A fitted model's guesses for real and hypothetical materials (not first-principles results):

Mg2CaNi9 (R-3m) / ML-r²SCAN / colour parameter L*: 82.9
PrCuIn3 (I4mm) / ML-r²SCAN / colour parameter L*: 81.4
BaSrAl4AgGe4 (C2) / ML-r²SCAN / colour parameter L*: 74.4
Hf2MnRh (P4/mmm) / ML-r²SCAN / colour parameter L*: 76.3
Y3Mn8Fe24Ru4 (P-3m1) / ML-r²SCAN / colour parameter L*: 79.4
Ni3Mg4Sb (I4/mmm) / ML-r²SCAN / colour parameter L*: 77.8
Ba2Ca6Zn14Ir7Pt8 (Cm) / ML-r²SCAN / colour parameter L*: 78.9
Ba2HfCu3As4N2 (C2/m) / ML-r²SCAN / colour parameter L*: 66.8
RuCuZnO (Pmmm) / ML-r²SCAN / colour parameter L*: 74.5
Gd3Zn7 (Cmmm) / ML-r²SCAN / colour parameter L*: 79.3
Pd5Mg2Al (Pbam) / ML-r²SCAN / colour parameter L*: 83.8
La2PtTm (P21/m) / ML-r²SCAN / colour parameter L*: 81.6
La5Hf4GaTe4As2 (I4/mmm) / ML-r²SCAN / colour parameter L*: 65.2
Ba3Sr11Zn2Au18 (P6/mmm) / ML-r²SCAN / colour parameter L*: 75.3
Fe2Ni6AgPt6Au (Cm) / ML-r²SCAN / colour parameter L*: 84.6
Zn7GaAg8Pd8Pt8 (Fm-3m) / ML-r²SCAN / colour parameter L*: 80.8
LaSc6Zr2 (P-6m2) / ML-r²SCAN / colour parameter L*: 80.8
YTi3Fe2 (Cmmm) / ML-r²SCAN / colour parameter L*: 78.5
Y4MgTe3 (Cmmm) / ML-r²SCAN+rVV10 / colour parameter L*: 66.5
Zr3TaRu4 (R-3m) / ML-r²SCAN / colour parameter L*: 76.4
La4Cu3O4S4 (I-42m) / ML-r²SCAN / colour parameter L*: 50.7
Ni7Bi (Fm-3m) / ML-r²SCAN / colour parameter L*: 82.9
La3ZnIn20Cu3 (R-3m) / ML-r²SCAN / colour parameter L*: 89.6
La3Cr3SiC3 (I212121) / ML-r²SCAN / colour parameter L*: 74.4
MnPt2Au (I4/mmm) / ML-r²SCAN / colour parameter L*: 82.4
TaPdRh (Cmcm) / ML-r²SCAN / colour parameter L*: 77.9
K6Sr2ScZnAg6 (P1) / ML-r²SCAN / colour parameter L*: 80.1
La2Ir3PdGa4 (P-4m2) / ML-r²SCAN / colour parameter L*: 77.6
BaCd3Bi3Ir2O15 (P4/nmm) / ML-r²SCAN / colour parameter L*: 54.6
Re2Ru3Ga (P4/mmm) / ML-r²SCAN / colour parameter L*: 82.0
Y4Ir2Se (P21/m) / ML-r²SCAN / colour parameter L*: 69.3
Rh3Al2Ga8 (P2/m) / ML-r²SCAN / colour parameter L*: 77.7